Predictions of a model fitted to DFT

When gallium sesquitelluride [Imm2] is calculated with ML-r2SCAN with spin–orbit coupling, the conduction spin splitting is 25 meV.

We ran ML-DFT-r2SCAN on ZrRh3 [P3m1] and found that its formation energy with spin-orbit coupling is -0.7 eV/atom.

When LuUSn2Cl9O [P21/c] is calculated with ML-r2SCAN and r2SCAN+rVV10, the refractive index is 2.0.

We ran ML-DFT-r2SCAN on Rb6Al4CuGe2O13 [P-1] and found that its vibrational free energy (600 K) is -80 meV/atom.